Estimates for ideal, clean interfaces

surrogate r²SCAN+rVV10 predicts that rhombohedral Ni3Se2(11-20)/zinc-blende AlSb(100) (remark: this method failed a lab check: work of separation) has an interfacial work of separation of 2.17 J/m².
surrogate r²SCAN+rVV10 predicts that hexagonal Ti3Se4(10-10)/trigonal PtSe2(0001) has an interfacial work of separation of 0.93 J/m².
surrogate r²SCAN+rVV10 predicts that tetragonal NbAs(103)/cubic YMg(110) has an interfacial work of separation of 2.46 J/m².
surrogate r²SCAN+rVV10 predicts that orthorhombic CrSBr(001)/rhombohedral InBO3(10-11) has an interfacial work of separation of 0.26 J/m².
surrogate r²SCAN+rVV10 gives X1-La2SiO5(100)/orthorhombic SrH2(100) an interfacial work of separation of 0.96 J/m².
surrogate r²SCAN+rVV10 predicts that P4/mbm Hf3Si2(100) on P63/mmc Tm(0001) has an interfacial work of separation of 3.04 J/m².
surrogate r²SCAN+rVV10 predicts that Pm-3m NdHg(111) on Fm-3m LaSb(100) has an interfacial work of separation of 1.28 J/m².
surrogate r²SCAN+rVV10 gives hexagonal NbSe2(0001)/vacancy-ordered double perovskite Cs2ZrCl6(100) (remark: this method failed a lab check: work of separation) an interfacial work of separation of 0.14 J/m².
surrogate r²SCAN+rVV10 predicts that R-3m PdCoO2(0001) on Pm-3n V3Sn(100) has an interfacial work of separation of 5.04 J/m².
surrogate r²SCAN+rVV10 gives the Al-terminated LiAlO2(101)–Hf(0001) interface (remark: this method failed a lab check: a work of adhesion's change between two substrates) an interfacial work of separation of 2.36 J/m².
surrogate r²SCAN+rVV10 gives Pnma Ni2Ge(001) on Pnma SrCO3(101) (remark: this method failed a lab check: work of separation) an interfacial work of separation of 0.91 J/m².
surrogate r²SCAN+rVV10 gives orthorhombic PdGe(111)/cubic Co2MnSi(111) an interfacial work of separation of 3.73 J/m².